Surrogate-model predictions

* P63/mmc Zn(0001) on I-42d AgInS2(101): estimated r2SCAN+rVV10 (remark: this method failed a lab check: work of separation) work of separation 0.7 J/m²
* P6/mmm NbAu2(10-10) on P63/mmc Ho(10-11): estimated r2SCAN+rVV10 work of separation 3.8 J/m²
* RuAl(110)–TiSi2(010) (C54 type) interface: estimated r2SCAN+rVV10 (remark: this method has passed no lab check, and failed one on pairs that react) work of separation 4.3 J/m²
* Sr(10-11) (P63/mmc) on a Pd2Ge(10-10) (P-62m) substrate: estimated r2SCAN+rVV10 work of separation 2.2 J/m²
* Pb(001)–ilmenite-structured ZnTiO3(10−14) interface: estimated r2SCAN+rVV10 (remark: this method failed a lab check: a work of adhesion's change between two substrates) work of separation 0.5 J/m²
* Ti3Se4(10-10) (P63/m) on an AgBr(110) (Fm-3m) substrate: estimated r2SCAN+rVV10 (remark: this method failed a lab check: work of separation) work of separation 1.1 J/m²
* HfRu(110) (Pm-3m) on a TiIr3(100) (Pm-3m) substrate: estimated r2SCAN+rVV10 work of separation 5.3 J/m²
* MnPt(101) (P4/mmm) on a BaSiO3(001) (P212121) substrate: estimated r2SCAN+rVV10 (remark: this method failed a lab check: work of separation) work of separation 0.9 J/m²
* Ba(110)–B-terminated rhenium diboride-structured ReB2(0001) interface: estimated r2SCAN+rVV10 (remark: this method has passed no lab check, and failed one on pairs that react) work of separation 2.3 J/m²
* ScNi2(111) (Fd-3m) on a Ca3BN3(110) (P4/mmm) substrate: estimated r2SCAN+rVV10 (remark: this method failed a lab check: work of separation) work of separation 2.1 J/m²
* TaB2(10-12) (P6/mmm) on a Cu3Au(110) (Pm-3m) substrate: estimated r2SCAN+rVV10 work of separation 3.7 J/m²
* Fm-3m Rh(100) on R3m KBrO3(11-20): estimated r2SCAN+rVV10 (remark: this method failed a lab check: work of separation) work of separation 1.3 J/m²